Within ML-r2SCAN with spin–orbit coupling, tetragonal InKF<sub>4</sub> (P4/mbm) is found to have a conduction spin splitting coefficient α of 0.0000 eV Å.
Within ML-r2SCAN with spin–orbit coupling, tetragonal NiRb<sub>3</sub>F<sub>7</sub> (P4/mbm) is found to have a conduction spin splitting coefficient α of 0.0000 eV Å.
Within ML-r2SCAN with spin–orbit coupling, monoclinic C<sub>17</sub>H<sub>12</sub>I<sub>2</sub>N<sub>2</sub>O<sub>2</sub> (C2) is found to have a conduction spin splitting coefficient α of 0.0844 eV Å.
Within ML-r2SCAN with spin–orbit coupling, Li2BaNb2O7 (I4/mmm) is found to have a conduction spin splitting coefficient α of 0.0000 eV Å.
Within ML-r2SCAN with spin–orbit coupling, triclinic Ti<sub>3</sub>CeO<sub>8</sub> (P-1) is found to have a conduction spin splitting coefficient α of 0.0000 eV Å.
Within ML-r2SCAN with spin–orbit coupling, orthorhombic ReRbCl<sub>4</sub> (Cmcm) is found to have a conduction spin splitting coefficient α of 0.0000 eV Å.
Cs2PtAs2 (P-3m1) was studied in ML-r2SCAN with spin–orbit coupling, where its conduction spin splitting coefficient α equals 0.0000 eV Å.
Within ML-r2SCAN with spin–orbit coupling, tetragonal ReSc<sub>2</sub>O<sub>5</sub> (I4/m) is found to have a conduction spin splitting coefficient α of 0.0000 eV Å.
Within ML-r2SCAN with spin–orbit coupling, orthorhombic SrRb<sub>3</sub>Cl<sub>5</sub> (Pnma) is found to have a conduction spin splitting coefficient α of 0.0000 eV Å.
Within ML-r2SCAN with spin–orbit coupling, BaHgGeS4 (Ama2) is found to have a conduction spin splitting coefficient α of 0.0798 eV Å.
Within ML-r2SCAN with spin–orbit coupling, monoclinic Sc<sub>2</sub>Sr<sub>2</sub>O<sub>5</sub> (C2/c) is found to have a conduction spin splitting coefficient α of 0.0000 eV Å.
Within ML-r2SCAN with spin–orbit coupling, monoclinic BiLa<sub>2</sub>Cs<sub>3</sub>Se<sub>6</sub> (C2/m) is found to have a conduction spin splitting coefficient α of 0.0000 eV Å.